# Machine-learning estimates for known or invented materials (not simulated directly)

Within ML-HSE06 hybrid DFT, C on As's site in BeZnGe2As4 (I-4) (remark: further charges may be stable) is found to have an acceptor ionization energy (0/-1) of 0.02 eV.
Sb(Te) in BaGeTeO₆ (P312) was studied in ML-HSE06 hybrid DFT (remark: further charges may be stable), where its acceptor ionization energy (0/-1) equals 1.25 eV.
Within ML-r2SCAN+rVV10 with HSE06 band edges, Sb on Ge's site in Ge3TeSe2 (P3m1) (remark: further charges may be stable) is found to have an acceptor ionization energy (0/-1) of 0.48 eV.
Within ML-HSE06 hybrid DFT, N(O) in Sr₂Al₂O₅ (Fmmm) (remark: further charges may be stable) is found to have an acceptor ionization energy (0/-1) of 1.95 eV.
Interstitial Al in Ba2MgAlN3 (C2/c) was studied in ML-HSE06 hybrid DFT (remark: further charges may be stable), where its acceptor ionization energy (0/-1) equals 2.54 eV.
F(Se) in Sb₄(P₂Se₆)₃ (P2₁/c) was studied in ML-HSE06 hybrid DFT (remark: further charges may be stable), where its acceptor ionization energy (0/-1) equals 1.32 eV.
Li(Zn) in ZnBeSe₂ (I4̄2d) was studied in ML-HSE06 hybrid DFT (remark: further charges may be stable), where its acceptor ionization energy (0/-1) equals 0.14 eV.
Bi on As's site in NbO(AsO4) (P4/n) was studied in ML-HSE06 hybrid DFT (remark: further charges may be stable), where its acceptor ionization energy (0/-1) equals 2.98 eV.
V(I) in La₃Bi₅O₈I₄Cl₄ (Pmm2) was studied in ML-r2SCAN with HSE06 band edges (remark: further charges may be stable), where its acceptor ionization energy (0/-1) equals 2.50 eV.
Be(B) in Sr₂CaBN₃ (P4/mmm) was studied in ML-HSE06 hybrid DFT (remark: further charges may be stable), where its acceptor ionization energy (0/-1) equals 0.00 eV.
Ga on Sc's site in YSc3Se6 (P21/m) was studied in ML-r2SCAN with HSE06 band edges (remark: further charges may be stable), where its acceptor ionization energy (0/-1) equals 1.22 eV.
Within ML-HSE06 hybrid DFT, Y(Ca) in CaAl₄S₇ (Pmn2₁) (remark: further charges may be stable) is found to have an acceptor ionization energy (0/-1) of 3.99 eV.
Within ML-HSE06 hybrid DFT, Mo on Ta's site in Ba3(TaO4)2 (R-3m) (remark: further charges may be stable) is found to have an acceptor ionization energy (0/-1) of 5.18 eV.
V(Na) in AgNaZnSiSe₄ (I4̄) was studied in ML-r2SCAN+rVV10 with HSE06 band edges (remark: further charges may be stable), where its acceptor ionization energy (0/-1) equals 0.18 eV.
Within ML-r2SCAN+rVV10 with HSE06 band edges, V(Hg) in HgZn₂S₃ (Cc) (remark: further charges may be stable) is found to have an acceptor ionization energy (0/-1) of 0.61 eV.
V(Sb) in GeSb (C2/m) was studied in ML-HSE06 hybrid DFT (remark: further charges may be stable), where its acceptor ionization energy (0/-1) equals 0.04 eV.